- Cd2Be2LaSi4As9 (No. 82): ML-r2SCAN+SOC energy separation of the spin-split conduction bands 0.2 meV
- Pd3OsIn4Y20Se12 (No. 139): ML-r2SCAN+rVV10 elastic modulus 107 GPa
- interface of ZnS1−xTex (x = 0.875) with GaSb, coherently strained to (001)-oriented ZnTe: ML-HSE06+SOC predicted band gap E_g of GaSb 0.631 eV
- IrTa3Yb2O12 (No. 160): ML-r2SCAN meta-GGA energy offset of the next same-spin conduction band 0.02 eV
- MnMo2 (No. 139): ML-r2SCAN meta-GGA density of states at the Fermi energy 0.708 per eV per atom
- HfPa2O7 (No. 166): ML-DD-r2SCANH with spin-orbit coupling E_g^dir − E_g (DD-r2SCANH) 0.054 eV
- SrAgAs (R-3c): ML-r2SCAN+rVV10 vibrational Helmholtz free energy at 1000 K -493 meV atom⁻¹
- Ir6Mg5 (No. 71): ML-r2SCAN meta-GGA T_vis of a 10 nm film 22.8 %
- Y2Sc5Ni3 (Cmc21): ML-r2SCAN meta-GGA A^U 0.67
- GaInBi2O6 (No. 14): ML-r2SCAN meta-GGA largest phonon frequency in the Brillouin zone 608 1/cm
- ThRh3Zn2 (P-3m1): ML-r2SCAN meta-GGA bulk resistivity × electron mean free path 19.1 ×10⁻¹⁶ Ω m²
- Al2SnSi (P21/m): ML-r2SCAN meta-GGA 33 component of the elastic stiffness tensor in Voigt notation 110 GPa
- Sn3Ga2Y3 (No. 108): ML-r2SCAN meta-GGA C_abs/V of a small sphere in water (700–1350 nm) 4.27 μm²/μm³
- K3Gd(BO3)2 (P21/c): ML-r2SCAN meta-GGA energy distance from the lowest conduction band to the next 0.62 eV
- IrSbSe4 (No. 12): ML-r2SCAN+rVV10 bulk modulus divided by modulus of rigidity 1.54
- MgAg2Sn (P63/mmc): ML-r2SCAN meta-GGA energy of formation including the spin-orbit interaction -0.08 eV atom⁻¹